ML estimates for possibly hypothetical materials (not calculations)

Formula & Symmetry & System & Method & Remark & Result \\
\hline
Pd$_{3}$Te$_{2}$(010) deposited on Si$_{3}$Ge(110) [diamond structure (100)] & - & - & ML-r2SCAN+rVV10 with HSE06 band edges & this method failed a lab check & E$_{c}$ − E$_{F}$ at the interface 0.5 eV \\
aluminium nitride (AlN) & P63mc & gold dopant on a nitrogen site & ML-HSE06 hybrid DFT & further charges may be stable & ε(+/0) − E$_{v}$ 2.1 eV \\
Pd(001) bonded to SiC(110) (zinc blende type) & - & - & ML-r2SCAN+rVV10 with HSE06 band edges & - & E$_{c}$ − E$_{F}$ at the interface 0.9 eV \\
BaFeO2 & Cmcm & interstitial Ba, in the growth that favours it most & ML-r2SCAN with HSE06 band edges & further charges may be stable & defect formation energy at mid-gap 5.1 eV \\
Cu$_{3}$IrPd$_{3}$Pt$_{8}$Rh & Amm2 & - & ML-r2SCAN meta-GGA & - & compression modulus 239 GPa \\
Sr$_{3}$TaO$_{6}$ & P2$_{1}$/c & - & ML-r2SCAN+U & without LO-TO splitting & highest phonon wavenumber at q = 0 (without LO–TO splitting) 719 1/cm \\
amorphous Bi40Ta39Nb21 oxide & - & - & ML-r2SCAN meta-GGA & a learned potential made the glass & static dielectric constant 25 \\
Rh5AlSb3 & P63/mcm & - & ML-r2SCAN meta-GGA & without LO-TO splitting & highest phonon wavenumber at q = 0 (without LO–TO splitting) 323 1/cm \\
Sr$_{2}$Pt$_{4}$Si$_{3}$Sb & P$\bar{4}$m2 & - & ML-r2SCAN meta-GGA & - & bare plasma frequency ω$_{pl}$ 4.6 eV \\
C8F3BrSe3 & P21/c & - & ML-HSE06 hybrid DFT & - & predicted band gap E$_{g}$ 2.7 eV \\
IrMo$_{2}$Al$_{3}$ & P$\bar{3}$m1 & (01$\bar{1}$1) surface plane & ML-r2SCAN meta-GGA & - & vacuum work function 4.4 eV \\
Sn$_{5}$C$_{4}$ & R$\bar{3}$m & (0001) surface plane & ML-r2SCAN meta-GGA & - & vacuum work function 4.3 eV \\
TaGa$_{2}$Ni & P1 & (101) surface plane & ML-r2SCAN meta-GGA & - & vacuum work function 4.6 eV \\
Ba$_{2}$ZnSeS$_{5}$ & Cmc2$_{1}$ & - & ML-HSE06 hybrid DFT & - & predicted band gap E$_{g}$ 1.3 eV \\
a-Ti$_{25}$Sb$_{44}$Te$_{31}$ (at.%) & - & - & ML-r2SCAN+rVV10 & a learned potential made the glass & E-modulus 37 GPa \\
Ca2Si & Pnma & (021) surface & ML-r2SCAN meta-GGA & - & IP 2.8 eV \\
SrBi$_{2}$O$_{4}$ & Cmcm & - & ML-r2SCAN meta-GGA & - & high-frequency dielectric constant 6.1 \\
amorphous SiO$_{2}$/HfO$_{2}$ stack with an oxide layer whose cations are 50% aluminum and 50% ytterbium at a combined areal density of 3.6×10¹⁴ cm⁻² & - & - & ML-r2SCAN meta-GGA & a learned potential made the glass; this method failed a lab check; the HfO2 is largely crystalline & ΔVt -0.08 V \\
monolayer MoSi2N4 on WSi2(110) & - & - & ML-r2SCAN+rVV10 & - & unrelaxed work of separation W$_{sep}$ 0.4 J/m² \\
amorphous Ge28Te30Se42 & - & - & ML-r2SCAN+rVV10 & a learned potential made the glass & ΔE$_{form}$ -0.1 eV/atom \\
Im-3m Ta(110) on P21/m Bi2In4S9(001) & - & - & ML-r2SCAN+rVV10 & this method failed a lab check & work of separation (WoS) 3.2 J/m² \\
Ba$_{2}$Sc$_{2}$Se$_{5}$ & P$\bar{3}$m1 & - & ML-r2SCAN meta-GGA & - & directionally averaged lattice thermal conductivity κ$_{l}$ at 300 K for a monoisotopic composition (Peierls–Boltzmann equation, r2SCAN) 1.9 W m-1 K-1 \\
ScTaMo & C2/m & (310) surface plane & ML-r2SCAN meta-GGA & - & vacuum work function 4.1 eV \\
a-(SiO$_{2}$)$_{0.675}$(Y$_{2}$O$_{3}$)$_{0.227}$(ZrO$_{2}$)$_{0.098}$ & - & - & ML-r2SCAN+rVV10 & a learned potential made the glass & ΔE$_{form}$ -3.4 eV/atom \\
Mo(PO4)2 & P-3m1 & - & ML-r2SCAN+rVV10 & - & electron band mass 0.9 m₀ \\
Pb$_{7}$C$_{2}$ & R$\bar{3}$m & - & ML-r2SCAN meta-GGA & - & predicted band gap E$_{g}$ 0.0 eV \\
Fe$_{69}$W$_{23}$Zr$_{8}$ amorphous alloy (at.%) & - & - & ML-r2SCAN meta-GGA & a learned potential made the glass & density ρ 10.8 g cm⁻³ \\
Co6CuGa5 & Immm & (001) surface & ML-r2SCAN meta-GGA & - & E$_{surf}$ 1.8 J/m² \\
a-(GeO$_{2}$)$_{0.364}$(ZnO)$_{0.353}$(SiO$_{2}$)$_{0.214}$(In$_{2}$O$_{3}$)$_{0.07}$ & - & - & ML-r2SCAN+rVV10 & a learned potential made the glass & ΔE$_{form}$ -2.0 eV/atom \\
AuCAs & Cmcm & - & ML-r2SCAN meta-GGA & - & average linear thermal expansion coefficient at 300 K 6 ppm/°C \\
β-(Al$_{0.75}$Ga$_{0.25}$)$_{2}$O$_{3}$/β-(Al$_{0.75}$In$_{0.25}$)$_{2}$O$_{3}$ grown on β-Al$_{0.5}$Ga$_{1.5}$O$_{3}$(001) & - & - & an ML model of a dielectric-dependent hybrid + SOC & this method failed a lab check & valence-band offset (β-Al$_{1.5}$Ga$_{0.5}$O$_{3}$ minus β-Al$_{1.5}$In$_{0.5}$O$_{3}$) -0.1 eV \\
Li$_{3}$Cr$_{3}$OF$_{10}$ & R$\bar{3}$c & - & ML-r2SCAN meta-GGA & - & electron band mass 7 m₀ \\